Estimates for ideal, clean interfaces

crystal; functional; remark; work of separation [J/m²]
P4/mmm PdHg(111) on C2/m Zn2V2O7(110); surrogate r2SCAN+rVV10; this method failed a lab check: work of separation; 0.7
rhombohedral RbLuSe2(11-20) with a c-BN(110) overlayer; surrogate r2SCAN+rVV10; -; 0.5
WC-type MoP(10-10) with a cubic LaZn(100) overlayer; surrogate r2SCAN+rVV10; -; 3.4
rhombohedral LaAlO3(01-12) with a perovskite KMgH3(100) overlayer; surrogate r2SCAN+rVV10; -; 2.7
tetragonal Ti4O5(001) with a fcc Al(100) overlayer; surrogate r2SCAN+rVV10; -; 1.6
cubic YIr2(110) with a hexagonal Zr(10-10) overlayer; surrogate r2SCAN+rVV10; -; 4.7
orthorhombic Pb3O4(100) with a bcc Li(110) overlayer; surrogate r2SCAN+rVV10; this method failed a lab check: work of separation; 4.1
P42/mnm Ti2N(110) on Fm-3m TbTe(100); surrogate r2SCAN+rVV10; -; 2
tetragonal K2PdCl4(001) with an α-Pt2Si(101) overlayer; surrogate r2SCAN+rVV10; this method failed a lab check: work of separation; 0.4
hexagonal BaNiO3(10-10) with a tetragonal FePt(101) overlayer; surrogate r2SCAN+rVV10; this method failed a lab check: work of separation; 0.9
R-3c Zr3O(10-11) on I-42d ZnGeAs2(100); surrogate r2SCAN+rVV10; this method failed a lab check: work of separation; 2.7
hexagonal BaAgP(10-10) with an antifluorite Ir2P(100) overlayer; surrogate r2SCAN+rVV10; this method failed a lab check: work of separation; 2.6
trigonal HfTe2(0001) with a hexagonal Hf(0001) overlayer; surrogate r2SCAN+rVV10; -; 1.6
orthorhombic CaZrO3(100) with a L10 NbIr(100) overlayer; surrogate r2SCAN+rVV10; this method failed a lab check: work of separation; 2.4
CoAl(110)–CaTiO3(001) interface; surrogate r2SCAN+rVV10; this method failed a lab check: a work of adhesion's change between two substrates; 1.1
trigonal SrZn2P2(0001) with a hexagonal SrIn2P2(0001) overlayer; surrogate r2SCAN+rVV10; -; 1.3